- SnNi$_{2}$Ga in Fm$\bar{3}$m: ML-r²SCAN Pugh ratio (K/G) 5.1
- CaMgRh$_{2}$In$_{4}$ in Amm2: ML-r²SCAN Pugh ratio (K/G) 2.8
- CoAgGe in P$\bar{6}$2m: ML-r²SCAN Pugh ratio (K/G) 2.7
- RaSrMn$_{2}$O$_{6}$ in P6$_{3}$/mmc: ML-r2SCAN+U Pugh ratio (K/G) 1.8